Estimates for ideal, clean interfaces

We ran estimated r²SCAN+rVV10 on P63/mmc V2AlC(10-10) on P63/mmc Zr(0001) and found that its work of separation is 2.98 J/m².

When hexagonal ScB$_2$(0001)/tetragonal Pr$_2$O$_2$Te(103) is calculated with estimated r²SCAN+rVV10 (remark: this method failed a lab check: work of separation), the work of separation is 1.99 J/m².

We ran estimated r²SCAN+rVV10 on orthorhombic NbB(010)/cubic HfC(100) and found that its work of separation is 5.57 J/m².

We ran estimated r²SCAN+rVV10 on cubic YH$_2$(111)/B2 YAg(111) and found that its work of separation is 1.47 J/m².

We ran estimated r²SCAN+rVV10 on Pm-3m PrMg(100) on Pm-3m ZrRu(100) and found that its work of separation is 3.59 J/m².

When rhombohedral Ga$_2$O$_3$(0001)/rhombohedral CaCO$_3$(0001) is calculated with estimated r²SCAN+rVV10, the work of separation is 1.29 J/m².

We ran estimated r²SCAN+rVV10 on CsCl-type NdHg(100)/tetragonal Tb$_2$O$_2$Te(103) (remark: this method failed a lab check: work of separation) and found that its work of separation is 1.64 J/m².

We ran estimated r²SCAN+rVV10 on hcp Er(10$\bar{1}$1)/trigonal Co$_2$AlSi$_2$(01$\bar{1}$1) and found that its work of separation is 3.4 J/m².